Ag1 Y1 Zr2 (P4mm) / ML-DFT (r2SCAN) / elastic constant C33 101 GPa
Al1 Na3 S3 (P63/m) / ML-DFT (r2SCAN) / elastic constant C33 52 GPa
C8H20Ga2O2 (P-1) / ML-r2SCAN+rVV10 / elastic constant C33 16 GPa
Ga5 Ni1 (Cmmm) / ML-DFT (r2SCAN) / elastic constant C33 138 GPa
ordered Ca2In0.5Al0.5 (C2/c) / ML-DFT (r2SCAN) / elastic constant C33 49 GPa
Co3 Fe1 Pt18 Sc1 Zn1 (I-42m) / ML-DFT (r2SCAN) / elastic constant C33 320 GPa
C10H8ZnCl2N2 (Pban) / ML-r2SCAN+rVV10 / elastic constant C33 27 GPa
Au1 Pd4 Zn5 (P4/mmm) / ML-DFT (r2SCAN) / elastic constant C33 166 GPa
Ho2 I18 Mg12 O3 S3 (P21) / ML-r2SCAN+rVV10 and r2SCAN / elastic constant C33 45 GPa
As1 Ni3 Sb1 (P-6m2) / ML-DFT (r2SCAN) / elastic constant C33 216 GPa
Cu3ScO6 (P21/c) / ML-DFT (r2SCAN) / elastic constant C33 239 GPa
Ba3Zn2HgS6 (Pnma) / ML-r2SCAN+rVV10 / elastic constant C33 79 GPa
Ba2 In1 Ru3 (P4/mmm) / ML-DFT (r2SCAN) / elastic constant C33 79 GPa
ordered Sr0.5Ca0.5MgGe (P3m1) / ML-DFT (r2SCAN) / elastic constant C33 61 GPa
lanthanum vanadate (P21/c) / ML-DFT (r2SCAN) / elastic constant C33 179 GPa
PdZn3 (I4/mmm) / ML-DFT (r2SCAN) / elastic constant C33 173 GPa
CuCo3Sn2O8 (Imm2) / ML-DFT (r2SCAN) / elastic constant C33 226 GPa
Al4 Ir1 Pd1 Y2 (P4mm) / ML-DFT (r2SCAN) / elastic constant C33 139 GPa
Cu9AgPd3Pt3 (P2/c) / ML-DFT (r2SCAN) / elastic constant C33 267 GPa
Ni1 Sb2 Y2 (P63mc) / ML-r2SCAN+rVV10 / elastic constant C33 116 GPa
YAuGa2 (Cmcm) / ML-DFT (r2SCAN) / elastic constant C33 157 GPa
Cu1 In2 S3 Se1 (C2/m) / ML-r2SCAN+rVV10 / elastic constant C33 69 GPa
Au4 Ca5 Ga10 S3 Si6 (P-4) / ML-DFT (r2SCAN) / elastic constant C33 126 GPa
Ge6 Ni1 Rh2 Y3 (P3m1) / ML-DFT (r2SCAN) / elastic constant C33 168 GPa
Y1 Zn3 (Cmcm) / ML-DFT (r2SCAN) / elastic constant C33 135 GPa
Ca1 Gd2 Mn1 O6 (R-3) / ML-r2SCAN+U / elastic constant C33 189 GPa
Ga1 Pt2 Rh1 (P4/mmm) / ML-DFT (r2SCAN) / elastic constant C33 335 GPa
In2 Se3 Si1 (P-1) / ML-r2SCAN+rVV10 / elastic constant C33 38 GPa
Ca1 Ni4 Sn6 (P-6m2) / ML-DFT (r2SCAN) / elastic constant C33 144 GPa
CoNi2Sn (Ama2) / ML-DFT (r2SCAN) / elastic constant C33 269 GPa
Ge2 Mg3 O7 V1 (P212121) / ML-DFT (r2SCAN) / elastic constant C33 213 GPa
Fe2 Sn5 Sr1 (I4/mmm) / ML-DFT (r2SCAN) / elastic constant C33 93 GPa